Machine-learning estimates, not calculations

{"formula": "Ag(111)/MnP-structured NiSi(210)", "xc": "ML-predicted r2SCAN+rVV10", "remark": "this method has passed no lab check, and failed one on pairs that react", "separation work [J/m2]": 2.2}
{"formula": "Fd-3m LiZn(110) on Fm-3m Cu(111)", "xc": "ML-predicted r2SCAN+rVV10", "ideal work of separation (W_sep) [J/m2]": 2.71}
{"formula": "rhombohedral PdCoO2(0001)/rhombohedral RbPrSe2(0001) interface", "xc": "ML-predicted r2SCAN+rVV10", "remark": "this method failed a lab check: work of separation", "ideal work of separation (W_sep) [J/m2]": 1.14}
{"formula": "rhombohedral Ga2O3(01-12)/α-SnWO4(010) interface", "xc": "ML-predicted r2SCAN+rVV10", "ideal work of separation (W_sep) [J/m2]": 0.79}